# Learned estimates of DFT results for known or invented materials (not simulated directly)

[ML-r²SCAN+rVV10 with HSE06 band edges] ML SnS2 on a TiN (110) electrode (remark: this method failed a lab check): n-SBH = 0.42 eV
[ML-r²SCAN+rVV10 with HSE06 band edges] ML HfS2 on a Sb (0001) electrode (remark: this method failed a lab check): n-SBH = 0.24 eV
[ML-r²SCAN+rVV10 with HSE06 band edges] ML Bi2Te3 on a Pd (111) electrode (remark: this method failed a lab check): n-SBH = -0.41 eV
[ML-r²SCAN+rVV10 with HSE06 band edges] monolayer MoSe2 on VS2 (remark: this method failed a lab check): n-SBH = 1.51 eV
[ML-r²SCAN+rVV10 with HSE06 band edges] monolayer GaSe on Hf(10-10) (remark: this method failed a lab check): n-SBH = 1.77 eV
[ML-r²SCAN+rVV10 with HSE06 band edges] monolayer MoTe2 on 1T-TaS2 (remark: this method failed a lab check): n-SBH = 1.16 eV
[ML-r²SCAN+rVV10 with HSE06 band edges] ML antimonene on a Sc (0001) electrode (remark: this method failed a lab check): n-SBH = 1.05 eV
[ML-r²SCAN+rVV10 with HSE06 band edges] ML α-In2Se3 (tetrahedral In down) on a V (110) electrode (remark: this method failed a lab check): n-SBH = 0.55 eV
[ML-r²SCAN+rVV10 with HSE06 band edges] ML ZrS2 on a NbC (100) electrode (remark: this method failed a lab check): n-SBH = 0.31 eV
[ML-r²SCAN+rVV10 with HSE06 band edges] monolayer WSi2N4 on Sb(0001) (remark: this method failed a lab check): n-SBH = 1.22 eV
[ML-r²SCAN+rVV10 with HSE06 band edges] ML InSe on a NbN (100) electrode (remark: this method failed a lab check): n-SBH = 0.27 eV
[ML-r²SCAN+rVV10 with HSE06 band edges] monolayer arsenene on Pb(111) (remark: this method failed a lab check): n-SBH = 0.59 eV
[ML-r²SCAN+rVV10 with HSE06 band edges] ML PtTe2 on a CoSi2 (110) electrode (remark: this method failed a lab check): n-SBH = 0.89 eV
[ML-r²SCAN+rVV10 with HSE06 band edges] monolayer antimonene on Mo(111) (remark: this method failed a lab check): n-SBH = 1.03 eV
[ML-r²SCAN+rVV10 with HSE06 band edges] ML Bi2Se3 on a Zn (10-10) electrode (remark: this method failed a lab check): n-SBH = -0.78 eV
[ML-r²SCAN+rVV10 with HSE06 band edges] monolayer MoSSe (Se side down) on TiTe2 (remark: this method failed a lab check): n-SBH = 1.32 eV
[ML-r²SCAN+rVV10 with HSE06 band edges] ML BiOBr on a Sn (101) electrode (remark: this method failed a lab check): n-SBH = -0.35 eV
[ML-r²SCAN+rVV10 with HSE06 band edges] ML BiOCl on a PtTe electrode (remark: this method failed a lab check): n-SBH = 0.15 eV
[ML-r²SCAN+rVV10 with HSE06 band edges] ML PdS2 on an Os (10-10) electrode (remark: this method failed a lab check): n-SBH = 1.02 eV
[ML-r²SCAN+rVV10 with HSE06 band edges] ML PtSe2 on an Ag (100) electrode (remark: this method failed a lab check): n-SBH = 0.75 eV
[ML-r²SCAN+rVV10 with HSE06 band edges] monolayer BiOI on TaN(100) (remark: this method failed a lab check): n-SBH = -0.80 eV
[ML-r²SCAN+rVV10 with HSE06 band edges] ML HfS2 on a Ti (0001) electrode (remark: this method failed a lab check): n-SBH = 0.56 eV
[ML-r²SCAN+rVV10 with HSE06 band edges] monolayer BiOI on Td-WTe2 (remark: this method failed a lab check): n-SBH = -0.10 eV
[ML-r²SCAN+rVV10 with HSE06 band edges] ML MoSe2 on a Fe (110) electrode (remark: this method failed a lab check): n-SBH = 0.79 eV
[ML-r²SCAN+rVV10 with HSE06 band edges] ML BiOCl on a Pd (110) electrode (remark: this method failed a lab check): n-SBH = 0.01 eV
[ML-r²SCAN+rVV10 with HSE06 band edges] ML PtS2 on a Pt3Sn (111) electrode (remark: this method failed a lab check): n-SBH = 1.05 eV
[ML-r²SCAN+rVV10 with HSE06 band edges] monolayer PdS2 on CuZn(110) (remark: this method failed a lab check): n-SBH = 0.60 eV
[ML-r²SCAN+rVV10 with HSE06 band edges] monolayer MoSi2N4 on Ru(11-20) (remark: this method failed a lab check): n-SBH = 0.10 eV
[ML-r²SCAN+rVV10 with HSE06 band edges] ML MoSe2 on an Ag (100) electrode (remark: this method failed a lab check): n-SBH = 0.53 eV
[ML-r²SCAN+rVV10 with HSE06 band edges] ML MoSi2N4 on a TiN (100) electrode (remark: this method failed a lab check): n-SBH = -0.09 eV
[ML-r²SCAN+rVV10 with HSE06 band edges] monolayer MoS2 on TaN(100) (remark: this method failed a lab check): n-SBH = 0.38 eV
[ML-r²SCAN+rVV10 with HSE06 band edges] monolayer ZrS3 on Ag(100) (remark: this method failed a lab check): n-SBH = 0.09 eV